Estimates from a network trained on simulations for known or invented materials:

formula & space group & method & static relative permittivity \\
\hline
NbCrPtO$_{6}$ & P1, #1 & ML-PBEsol+U & 21 \\
AlO(OH) & R3m & ML-r2SCAN+U+rVV10 and HSE06 & 7 \\
AgCsAt$_{2}$ & I4/mmm, #139 & ML-r2SCAN and r2SCAN+rVV10 & 8 \\
Hg$_{3}$Cs$_{4}$As$_{9}$ & R3m, #160 & ML-r2SCAN and r2SCAN+rVV10 & 10 \\
Rb2V3GeNF9 & Fm-3m & ML-r2SCAN+U and HSE06 & 8 \\
Bi$_{2}$Sn$_{2}$Se$_{5}$ & P$\bar{3}$m1, #164 & ML-r2SCAN and r2SCAN+rVV10 & 146 \\
Al$_{2}$ScN$_{3}$ & Pnma, #62 & ML-PBEsol & 14 \\
BaCaO₈Y₄ & P1 & ML-r²SCAN & 18 \\
GaFeO$_{3}$ & R$\bar{3}$, #148 & ML-r2SCAN and r2SCAN+rVV10 & 18 \\
AlHgSbSe & P2$_{1}$/c, #14 & ML-r2SCAN and r2SCAN+rVV10 & 14 \\
AuCs$_{3}$F$_{6}$ & P4/mnc, #128 & ML-r²SCAN & 7 \\
LiTeO$_{2}$(PO$_{4}$)·4H$_{2}$O & P4/n, #85 & ML-r2SCAN and r2SCAN+rVV10 & 6.0 \\
Th$_{3}$GeO$_{8}$ & I$\bar{4}$2m, #121 & ML-HSE06 & 23 \\
GdSiTe$_{3}$ & R$\bar{3}$, #148 & ML-r2SCAN and r2SCAN+rVV10 & 13 \\
K4TeS3 & I-42m & ML-r²SCAN & 7 \\
Ga$_{6}$Mg$_{16}$Te$_{2}$Se$_{17}$S$_{3}$ & R3m, #160 & ML-r²SCAN & 8 \\
ZnMg$_{2}$Sr$_{12}$O$_{15}$ & P1, #1 & ML-r2SCANh & 21 \\
LiSr2CoTe2 & P42/mnm & ML-r2SCAN and HSE06 & 13 \\
Cu$_{16}$Si$_{9}$Pt$_{3}$O$_{40}$ & C2, #5 & ML-r2SCAN+U, with HSE06's ε∞ & 8 \\
MoTaSr$_{2}$O$_{6}$ & Fm$\bar{3}$m, #225 & ML-r2SCAN+U and HSE06 & 23 \\
BaMg₂Ge₂SbRuO₁₂ & P2₁, monoclinic & ML-r2SCAN and HSE06 & 12 \\
U$_{2}$RbCsBr$_{2}$O$_{6}$ & P2$_{1}$/m, #11 & ML-r2SCAN and r2SCAN+rVV10 & 10 \\
Ni3Fe2TiO8 & P2 & ML-r2SCAN+U & 17 \\
ScMoB$_{2}$O$_{6}$ & R$\bar{3}$, #148 & ML-r2SCAN+U, with HSE06's ε∞ & 10 \\